ML-r2SCAN+rVV10 predicts that Ba$_2$MgS$_3$ in #62 has a vibrational free energy (1000 K) of -393 meV/atom. ML-r2SCAN+rVV10 predicts that NaPaOS$_2$ in #11 has a vibrational free energy (1000 K) of -353 meV/atom. ML-r2SCAN gives Ra$_4$Mg(CN$_2$)$_4$F$_2$ in #14 a vibrational free energy (1000 K) of -248 meV/atom. ML-r2SCAN+U predicts that BaFe(AsO$_4$)F$_2$ in #14 has a vibrational free energy (1000 K) of -251 meV/atom. ML-r2SCAN predicts that Co$_3$SnC in #221 has a vibrational free energy (1000 K) of -310 meV/atom. ML-r2SCAN+rVV10 gives Mo$_5$SiP$_2$ in #71 a vibrational free energy (1000 K) of -292 meV/atom. ML-r2SCAN gives Ir$_2$ZrSn in #225 a vibrational free energy (1000 K) of -464 meV/atom. ML-r2SCAN gives LaLu$_3$Se$_4$O$_{12}$F$_4$ in #14 a vibrational free energy (1000 K) of -259 meV/atom. ML-r2SCAN predicts that Ba10Ca2Hf6O25 in Pm has a vibrational free energy (1000 K) of -310 meV/atom. ML-r2SCAN predicts that K$_3$BiAs$_6$Se$_{12}$ in #147 has a vibrational free energy (1000 K) of -490 meV/atom. ML-r2SCAN predicts that SrHfN$_2$ in #166 has a vibrational free energy (1000 K) of -276 meV/atom. ML-r2SCAN gives LiGaSeSO6 in P21/c a vibrational free energy (1000 K) of -180 meV/atom. ML-r2SCAN+rVV10 predicts that CuGa5Se4S4 in P-42m has a vibrational free energy (1000 K) of -372 meV/atom. ML-r2SCAN gives Al$_6$NiMo$_4$Ru in #194 a vibrational free energy (1000 K) of -290 meV/atom. ML-r2SCAN+rVV10 gives Cd$_4$BeSe$_5$ in #160 a vibrational free energy (1000 K) of -452 meV/atom. ML-r2SCAN+rVV10 predicts that Ba5In4Te4O7 in P21 has a vibrational free energy (1000 K) of -409 meV/atom.